Estimates for ideal, clean interfaces

Task: estimate the ML-r²SCAN+rVV10 result for RuB2(210) covered by CuPd(110) (remark: this method has passed no lab check, and failed one on pairs that react).
Answer: ideal work of separation 3.45 J m-2

Q: What does ML-r²SCAN+rVV10 give for Pm-3m ZrIr3(110) on F-43m CdTe(110) (remark: this method failed a lab check: work of separation)?
A: The ideal work of separation is 2 J m-2.

Q: What does ML-r²SCAN+rVV10 give for hexagonal Mg(0001) on 6H SiC(0001)A (remark: this method failed a lab check: work of separation)?
A: The ideal work of separation is 2.05 J m-2.

Q: What does ML-r²SCAN+rVV10 give for orthorhombic AlGaN2(100) [wurtzite (11-20)] on orthorhombic Ge2ON2(110)?
A: The ideal work of separation is 3.35 J m-2.